# Learned estimates of DFT results for real and hypothetical materials (not simulated directly)

ML-r2SCAN+rVV10 run on TbTe (100) deposited on WP2 (021) (remark: this method failed a lab check) finished: ideal work of separation = 1.7 J/m²